# Predictions of a model fitted to DFT for possibly hypothetical materials (not calculations)

CuZn(110)/rock salt-type TaC(110) interface / ML-r2SCAN+rVV10 (remark: this method failed a lab check) / work of separation (WoS): 3.44 J/m²
Pd(111)/V-ended aluminium diboride-type VB₂(0001) interface / ML-r2SCAN+rVV10 (remark: this method failed a lab check) / work of separation (WoS): 5.44 J/m²
Ir(001)/Mo-ended CuAl2-type Mo₂B(001) interface / ML-r2SCAN+rVV10 (remark: this method failed a lab check) / work of separation (WoS): 6.39 J/m²
Sn(100)/scheelite-type CaWO₄(001) interface / ML-r2SCAN+rVV10 (remark: this method failed a lab check) / work of separation (WoS): 0.32 J/m²
In(101) on BaO(110) (rock salt structure) / ML-r2SCAN+rVV10 (remark: this method failed a lab check) / work of separation (WoS): 1.11 J/m²
NiAl(110) on Sc2Si2O7(110) (thortveitite structure) / ML-r2SCAN+rVV10 (remark: this method failed a lab check) / work of separation (WoS): 0.74 J/m²
Re(0001)/Pd-ended delafossite-type PdCoO₂(0001) interface / ML-r2SCAN+rVV10 (remark: this method failed a lab check) / work of separation (WoS): 5.47 J/m²
La(111)/fluorite-type NiSi₂(111) interface / ML-r2SCAN+rVV10 (remark: this method failed a lab check) / work of separation (WoS): 3.09 J/m²
Ir(111) on Mo-ended Mo2B(001) (CuAl2 structure) / ML-r2SCAN+rVV10 (remark: this method failed a lab check) / work of separation (WoS): 6.03 J/m²
W(110)/rhenium diboride-type ReB₂(112̄0) interface / ML-r2SCAN+rVV10 (remark: this method failed a lab check) / work of separation (WoS): 5.91 J/m²
Cd(0001)/Sc-ended aluminium diboride-type ScB₂(112̄1) interface / ML-r2SCAN+rVV10 (remark: this method failed a lab check) / work of separation (WoS): 1.63 J/m²
Sb(0001)/rutile-type RuO₂(110) interface / ML-r2SCAN+rVV10 (remark: this method failed a lab check) / work of separation (WoS): 1.21 J/m²
Sr(111) on TiAl-ended Ti3AlN(111) (antiperovskite structure) / ML-r2SCAN+rVV10 (remark: this method failed a lab check) / work of separation (WoS): 1.93 J/m²
W(110)/Ti-ended 211 MAX-type Ti₂AlN(0001) interface / ML-r2SCAN+rVV10 (remark: this method failed a lab check) / work of separation (WoS): 5.93 J/m²
Pb(111) on TaN(110) (rock salt structure) / ML-r2SCAN+rVV10 (remark: this method failed a lab check) / work of separation (WoS): 1.98 J/m²
Bi(0001)/Si-ended caesium chloride-type RuSi(111) interface / ML-r2SCAN+rVV10 (remark: this method failed a lab check) / work of separation (WoS): 1.09 J/m²
Ta(110)/Mg-ended aluminium diboride-type MgB₂(0001) interface / ML-r2SCAN+rVV10 (remark: this method failed a lab check) / work of separation (WoS): 3.21 J/m²
Ir(111)/rock salt-type KBr(001) interface / ML-r2SCAN+rVV10 (remark: this method failed a lab check) / work of separation (WoS): 0.50 J/m²
Ni(001) on N-ended Ta2N(−12−11) (ε-Fe2N structure) / ML-r2SCAN+rVV10 (remark: this method failed a lab check) / work of separation (WoS): 4.02 J/m²
Pt₃Sn(111)/tugarinovite-type MoO₂(100) interface / ML-r2SCAN+rVV10 (remark: this method failed a lab check) / work of separation (WoS): 1.43 J/m²
La(001)/CuAl2-type W₂B(101) interface / ML-r2SCAN+rVV10 (remark: this method failed a lab check) / work of separation (WoS): 3.33 J/m²
Zn(0001)/CrB-type VB(111) interface / ML-r2SCAN+rVV10 (remark: this method failed a lab check) / work of separation (WoS): 2.49 J/m²
Al₃Sc(111)/α-MoB-type MoB(112) interface / ML-r2SCAN+rVV10 (remark: this method failed a lab check) / work of separation (WoS): 3.25 J/m²
RuAl(110)/N-ended TaN(101̄2) (tungsten carbide type) interface / ML-r2SCAN+rVV10 (remark: this method failed a lab check) / work of separation (WoS): 2.80 J/m²
Fe(110) on TiSi2(111) (C49 structure) / ML-r2SCAN+rVV10 (remark: this method failed a lab check) / work of separation (WoS): 3.77 J/m²
Re(0001)/Al-ended 211 MAX-type V₂AlC(0001) interface / ML-r2SCAN+rVV10 (remark: this method failed a lab check) / work of separation (WoS): 4.51 J/m²
Mg(0001)/Ta-ended TaN(0001) (ε-TaN type) interface / ML-r2SCAN+rVV10 (remark: this method failed a lab check) / work of separation (WoS): 3.33 J/m²
CoAl(110) on Ti2N(101) (anti-rutile structure) / ML-r2SCAN+rVV10 (remark: this method failed a lab check) / work of separation (WoS): 3.06 J/m²
Sb(0001)/ruthenium diboride-type RuB₂(210) interface / ML-r2SCAN+rVV10 (remark: this method failed a lab check) / work of separation (WoS): 1.24 J/m²
Re(0001)/HfO₂(1̄11) (baddeleyite type) interface / ML-r2SCAN+rVV10 (remark: this method failed a lab check) / work of separation (WoS): 1.59 J/m²
Na(110)/FeB-type HfSi(111) interface / ML-r2SCAN+rVV10 (remark: this method failed a lab check) / work of separation (WoS): 1.13 J/m²
Mg(0001)/rock salt-type HfN(001) interface / ML-r2SCAN+rVV10 (remark: this method failed a lab check) / work of separation (WoS): 1.50 J/m²